ML-r2SCAN predicts that a crystalline NiRh gate electrode on HfO2, with 4.5 O/nm² at the interface (remark: a learned potential made the glass; this method failed a lab check) has an effective work function of 5.4 eV. ML-r2SCAN gives a Sc3Mo gate electrode on ZrO2 (remark: a learned potential made the glass; this method failed a lab check) an effective work function of 3.6 eV. ML-r2SCAN predicts that a largely disordered Hf3Ni gate electrode on HfO2 (remark: a learned potential made the glass; this method failed a lab check) has an effective work function of 3.6 eV. ML-r2SCAN gives RhPd on amorphous HfO2 (remark: a learned potential made the glass; this method failed a lab check) an effective work function of 4.8 eV. ML-r2SCAN gives a BeV gate electrode on HfSiO4 (remark: a learned potential made the glass; this method failed a lab check) an effective work function of 4.0 eV. ML-r2SCAN gives a HfRu gate electrode on Al2O3, with 2 O/nm² at the interface (remark: a learned potential made the glass; this method failed a lab check) an effective work function of 3.9 eV. ML-r2SCAN predicts that a Ru3Sb gate electrode on SiO2 (remark: a learned potential made the glass; this method failed a lab check) has an effective work function of 4.5 eV. ML-r2SCAN gives crystalline W3ZrN4 on amorphous Al2O3 (remark: a learned potential made the glass; this method failed a lab check) an effective work function of 4.7 eV. ML-r2SCAN predicts that a crystalline Ti3IrC4 gate electrode on Al2O3, with 7 O/nm² at the interface (remark: a learned potential made the glass; this method failed a lab check) has an effective work function of 4.5 eV. ML-r2SCAN gives an Y3Mg gate electrode on HfO2 (remark: a learned potential made the glass; this method failed a lab check) an effective work function of 3.3 eV. ML-r2SCAN predicts that an AgHf gate electrode on ZrO2, with 4.5 O/nm² at the interface (remark: a learned potential made the glass; this method failed a lab check) has an effective work function of 3.6 eV. ML-r2SCAN gives a crystalline Zr3IrN4 gate electrode on ZrO2, with 2 O/nm² at the interface (remark: a learned potential made the glass; this method failed a lab check) an effective work function of 3.8 eV. ML-r2SCAN gives a crystalline Ti3Nb gate electrode on ZrO2 (remark: a learned potential made the glass; this method failed a lab check) an effective work function of 3.6 eV. ML-r2SCAN gives CuSc on amorphous ZrO2 (remark: a learned potential made the glass; this method failed a lab check) an effective work function of 3.6 eV. ML-r2SCAN predicts that a crystalline HfAlC2 gate electrode on HfO2 (remark: a learned potential made the glass; this method failed a lab check) has an effective work function of 3.6 eV. ML-r2SCAN predicts that a Ga3Re gate electrode on SiO2 (remark: a learned potential made the glass; this method failed a lab check) has an effective work function of 4.2 eV. ML-r2SCAN predicts that a Ba3Au gate electrode on Al2O3 (remark: a learned potential made the glass; this method failed a lab check) has an effective work function of 3.3 eV. ML-r2SCAN gives a Ti3Au gate electrode on SiO2 (remark: a learned potential made the glass; this method failed a lab check) an effective work function of 3.9 eV. ML-r2SCAN predicts that an Os3V gate electrode on ZrO2, with 2 O/nm² at the interface (remark: a learned potential made the glass; this method failed a lab check) has an effective work function of 4.5 eV. ML-r2SCAN predicts that a N3Hf gate electrode on SiO2 (remark: a learned potential made the glass; this method failed a lab check) has an effective work function of 4.0 eV. ML-r2SCAN gives a largely disordered AuNi gate electrode on ZrO2 (remark: a learned potential made the glass; this method failed a lab check) an effective work function of 4.7 eV. ML-r2SCAN gives SbPd on amorphous ZrO2 (remark: a learned potential made the glass; this method failed a lab check) an effective work function of 4.7 eV. ML-r2SCAN gives a largely disordered Zr3Ni gate electrode on HfO2 (remark: a learned potential made the glass; this method failed a lab check) an effective work function of 3.6 eV. ML-r2SCAN predicts that an AuTi gate electrode on HfO2 (remark: a learned potential made the glass; this method failed a lab check) has an effective work function of 3.7 eV.